Estimates, from a fitted model

Each compound, then its ML-estimated in-plane lattice constant [Å]
Cu2.207Rb0.1045Zn0.9405Sn1.002S4 (I-4): 5.530
YAsRh (I41md): 4.643
Nb0.61Ti0.39O (Fm-3m): 4.503
FeNi(CO)4 (I41/a): 7.75
SrY(FeO3)2 (R-3c): 4.583
AgBi2Sb3O11 (Pn-3): 9.47
InGaY (P-62m): 5.214
Ba3Cu2(FO2)2 (I4/mmm): 4.124